Nd3AlSe6 (space group Cmc2_1, orthorhombic), interstitial magnesium atom by an ML model of the study of a defect (r²SCAN+rVV10, against HSE06's band edges) (remark: further charges may be stable) => E$_{form}$ (mid-gap Fermi level, growth conditions favoring the defect) 0.83 eV
Cd$_{2}$Na$_{14}$O$_{9}$ (space group P$\bar{3}$), Ag at the Na position, optimal growth conditions for forming the defect by ML-r²SCAN with HSE06 band edges (remark: further charges may be stable) => ΔH$_{f}$ (E$_{F}$ = E$_{VBM}$ + E$_{g}$/2) 0.44 eV
BeCdGe2As4 (space group I-4), interstitial Ni by an ML model of the study of a defect (r²SCAN, against HSE06's band edges) (remark: further charges may be stable) => E$_{form}$ (mid-gap Fermi level, growth conditions favoring the defect) 1.65 eV
ZrHf$_{3}$O$_{8}$ (space group P$\bar{1}$), H interstitial by an ML model of the study of a defect (r²SCAN, against HSE06's band edges) (remark: further charges may be stable) => E$_{form}$ (mid-gap Fermi level, growth conditions favoring the defect) 1.02 eV
AlSbO$_{4}$ (aluminum antimonate) (space group I4$_{1}$/amd), O monovacancy, optimal growth conditions for forming the defect by ML-r²SCAN with HSE06 band edges (remark: further charges may be stable) => ΔH$_{f}$ (E$_{F}$ = E$_{VBM}$ + E$_{g}$/2) 1.01 eV
NpBa$_{2}$Li$_{2}$S$_{5}$ (space group C2/m), Bi at the Np position by an ML model of the study of a defect (r²SCAN+rVV10, against HSE06's band edges) (remark: further charges may be stable) => E$_{form}$ (mid-gap Fermi level, growth conditions favoring the defect) 0.62 eV
K2CdSiSe2Te2 (space group C2), Cd vacancy, in the growth that favours it most by ML-r²SCAN with HSE06 band edges (remark: further charges may be stable) => ΔH$_{f}$ (E$_{F}$ = E$_{VBM}$ + E$_{g}$/2) 0.46 eV
GeS (germanium monosulfide) (space group Pnma), Ga at the Ge position, optimal growth conditions for forming the defect by ML-r²SCAN+rVV10 with HSE06 band edges (remark: further charges may be stable) => ΔH$_{f}$ (E$_{F}$ = E$_{VBM}$ + E$_{g}$/2) 0.91 eV